1. tetragonal SiHgWS4 in I4_1/acd: ML-r2SCAN heat of formation -0.6 eV per atom
2. triclinic TiSr2SiO6 in P-1: ML-r2SCAN (remark: without LO-TO splitting) top zone-centre optical mode 947 cm^-1
3. NaCrTiO4 in Pmmn: ML-HSE06 clamped-ion dielectric permittivity ε(∞) 3.8
4. Nd3MgO7 in Pnma: ML-r2SCAN, from the Fermi surface direction-averaged plasma frequency 1.0 eV
5. Ca4AlP in Imma: ML-r2SCAN+rVV10 plasma energy ħω_p 1.2 eV
6. monoclinic AuHo3Ge3 in C2/m, (011) facet: an ML model of the study of adsorption in HSE06+D4 (starting from r2SCAN's structures) energy of adsorption of hydrogen from D4-corrected HSE06 -0.5 eV
7. trigonal Ti2HfZn3N6 in P31m, Va_N[0] center, N-rich limit: ML-r2SCAN ΔE_f 2.2 eV
8. Pm-3m MgAu(110) on Im-3m Li(100): ML-r2SCAN+rVV10 (remark: this method failed a lab check) work of separation (WoS) 1.5 J m-2
9. LuGaBr3O in Pm: ML-r2SCAN and r2SCAN+rVV10 total (electronic + ionic) dielectric constant 8
10. orthorhombic BeCdS2 in Pmc2_1, (010) facet, from the bulk band edges: ML-HSE06 ionization energy 6.6 eV
11. AlAs0.5Sb0.5/In0.75Al0.125Ga0.125As interface grown on AlAs(001): ML-HSE06 + SOC (remark: this method failed a lab check) valence band step from In0.75Al0.125Ga0.125As to AlAs0.5Sb0.5 0.0 eV
12. trigonal Mn8W3Sb in P3m1: ML-r2SCAN incompressibility 117 GPa